Estimated by a model fitted to DFT

Crystal, Symmetry, System, Theory, Result
polar orthorhombic HfO2, #29, Ca–N defect pair (Ca(Hf)–N(O)), ML-HSE06 hybrid DFT, association energy for Ca(Hf)^{×} + N(O)^{•••} → (Ca(Hf)-N(O))^{•••} (energy released on pairing) 2.43 eV
4H-SiC, P63mc, As on Si's site next to Sc on C's site, ML-HSE06 hybrid DFT, association energy for neutral defects (energy released on pairing) 2.8 eV